Surrogate-model predictions

cubic ZnS, nearest-neighbour configuration of In on the Zn sublattice and S substituting for Zn
functional: ML-estimated HSE06
binding energy of the +2 complex: -0.16 eV

zinc-blende InP (space group F-43m), first-neighbour pair formed by the La_In substitutional defect and a single Zn atom replacing In
functional: estimated HSE06
neutral complex dissociation energy: 0.08 eV